Estimates for ideal, clean interfaces

| crystal | theory | remark | W_sep [J/m^2] |
|---|---|---|---|
| P6/mmm AlB2(10-11) covered by P4/mbm Mo3B2(110) | ML-r2SCAN+rVV10 | - | 5.04 |
| P21/m PbTi3O7(101) covered by I4/mmm In(110) | ML-r2SCAN+rVV10 | this method failed a lab check: work of separation | 0.64 |